ML estimates for materials that may not exist (not first-principles results).

* orthorhombic NiPt4Al (Cmmm): ML-r2SCAN meta-GGA bulk modulus B0 238 GPa
* Fm-3m NaF(100) on Pnma SrRuO3(101): ML-r2SCAN+rVV10 (remark: this method failed a lab check) work of separation W_sep 1.04 J/m2